Formula	Symmetry	Theory	Remark	Estimated VBM–CBM gap [eV]
In2Ga4Si3Te3	I-42d	ML-GW (G₀W₀@r2SCAN)	-	1.32
H33C22SN3O9	P-1	ML-HSE	-	3.50
double perovskite LiLa2RuO6	-	ML-HSE	-	2.58
Ga2RuCl6	C2/m	ML-G0W0 with spin-orbit coupling	-	3.18
Ba2SeF2	Cm	ML-HSE	-	3.79
LuBi8In7O24	P1	ML-GW (G₀W₀@r2SCAN)	-	4.28
Pb2ZnS5	Cmcm	ML-HSE	-	0.41
Zn2GaSbN4	Pna21	ML-HSE	-	1.95
Ba5ZnTa24O66	C2	ML-HSE	-	4.62
InSi2Sb	Cc	ML-HSE	-	0.78
KGaPH	P3m1	ML-HSE	-	2.62
NaAmP2S6	P-1	ML-HSE	-	1.82
TaH6C6N3O4	Cc	ML-HSE	-	4.15
BaTeO2(SO4)	P21	ML-HSE	-	4.92
CeAs3O6	P4332	ML-HSE	-	3.62
Cs3Fr2Sr2Ta2O8Cl3	C2/m	ML-PBE0	-	5.83
Sr2NiSb2	I4/mmm	ML-HSE	-	0.00
Li4HgSn2Te3S4	C2	ML-HSE	-	2.32
Na2Sr5H2Os3O18	P-1	ML-HSE	-	1.47
Hg2CdSe2	R-3m	ML-HSE	-	0.06
Hf2In6HgSe3S7	P1	ML-DD-r2SCANH	-	1.62
K2Li4AsP	Pmm2	ML-HSE	-	1.51
Mg2CdTe3	P3m1	ML-HSE	-	2.43
Ba2TiS4	P21/m	ML-HSE	-	3.31
Tb5SiSb4Te2	Pnma	ML-HSE	4f levels left out	0.00
La9Tb3Al3CuSnTe25	C2/m	ML-HSE	4f levels left out	0.95
Tl2Cu(SeO4)2·6H2O	P21/c	ML-HSE	-	4.40
Tl2Pt(CB)4	Cm	ML-HSE	-	0.22
BaTiSn2F14	Imm2	ML-HSE	-	6.43
Tl2GeSeSO	I4mm	ML-HSE	-	1.52
YCuSnO3	Pc	ML-HSE	-	1.92
Na3Ca2USe6	P2/m	ML-HSE	-	2.15